Output of a DFT surrogate for real and hypothetical materials.

ML-r2SCAN shifted to the HSE06 gap run on Rb2Zr(BO3)2 (R-3m) finished: double refraction for 589 nm light = 0.091
ML-r2SCAN shifted to the HSE06 gap run on monoclinic CaAsO₂(PO₄) (P2₁/c, #14) finished: double refraction for 589 nm light = 0.041
ML-r2SCAN shifted to the HSE06 gap run on rhombohedral KAgPb₂F₆ (R-3, #148) finished: double refraction for 589 nm light = 0.035
ML-r2SCAN shifted to the HSE06 gap run on NdTeReO8 (P21/c) finished: double refraction for 589 nm light = 0.039
ML-r2SCAN+rVV10 shifted to the HSE06 gap run on KNa2SbO4 (I4/mmm) finished: double refraction for 589 nm light = 0.043
ML-r2SCAN shifted to the HSE06 gap with spin–orbit coupling run on monoclinic KTcO₄ (P2/c, #13) finished: double refraction for 589 nm light = 0.051
ML-r2SCAN+rVV10 shifted to the HSE06 gap run on triclinic Mg₆Si₁₁As₄P₄ (P1, #1) finished: double refraction for 589 nm light = 0.165
ML-r2SCAN+U shifted to the HSE06 gap run on trigonal Cs₂NbI₆ (P-3m1, #164) finished: double refraction for 589 nm light = 0.179
ML-r2SCAN+rVV10 shifted to the HSE06 gap run on Tm2GeTe4 (Pnma) finished: double refraction for 589 nm light = 0.38
ML-r2SCAN+rVV10 shifted to the HSE06 gap run on orthorhombic Ca₄In₂O₇ (Cmcm, #63) finished: double refraction for 589 nm light = 0.039
ML-r2SCAN shifted to the HSE06 gap run on Li3CeBi2S6 (C2/m) finished: double refraction for 589 nm light = 0.108
ML-r2SCAN shifted to the HSE06 gap run on triclinic Na₃CuNb₄O₁₂ (P1, #1) finished: double refraction for 589 nm light = 0.249
ML-r2SCAN+U+rVV10 shifted to the HSE06 gap run on cubic Fr₂NaMoBr₆ (Fm-3m, #225) finished: double refraction for 589 nm light = 0.0078
ML-r2SCAN+rVV10 shifted to the HSE06 gap run on triclinic Cs₉BaSr₂Te₉As₅ (P-1, #2) finished: double refraction for 589 nm light = 0.54
ML-r2SCAN+U shifted to the HSE06 gap run on orthorhombic Ba₃MgRu₂O₉ (Cmcm, #63) finished: double refraction for 589 nm light = 0.166
ML-r2SCAN+rVV10 shifted to the HSE06 gap run on triclinic Ge₁₀H₁₂N₂O₄Hf (P-1, #2) finished: double refraction for 589 nm light = 0.168
ML-r2SCAN shifted to the HSE06 gap with spin–orbit coupling run on Sr2ZnGe3(PO4)6 (P1) finished: double refraction for 589 nm light = 0.0189
ML-r2SCAN+U shifted to the HSE06 gap run on K2Mo2F11 (P32) finished: double refraction for 589 nm light = 0.037
ML-r2SCAN+rVV10 shifted to the HSE06 gap run on orthorhombic Sr₄In₂O₇ (Cmcm, #63) finished: double refraction for 589 nm light = 0.040
ML-r2SCAN+rVV10 shifted to the HSE06 gap run on triclinic Cd₁₄Cl₂₄B₆Rb₂ (P-1, #2) finished: double refraction for 589 nm light = 0.172
ML-r2SCAN+rVV10 shifted to the HSE06 gap run on rhombohedral Rb₆SI₄ (R-3c, #167) finished: double refraction for 589 nm light = 0.0067
ML-r2SCAN+rVV10 shifted to the HSE06 gap run on triclinic C₃H₉Li₂NO₇Se (P-1, #2) finished: double refraction for 589 nm light = 0.065
ML-r2SCAN+U shifted to the HSE06 gap run on trigonal KBaGaF₆ (P3m1, #156) finished: double refraction for 589 nm light = 0.0072
ML-r2SCAN+rVV10 shifted to the HSE06 gap run on triclinic C₁₆H₁₅Cu₃O₂S (P-1, #2) finished: double refraction for 589 nm light = 0.36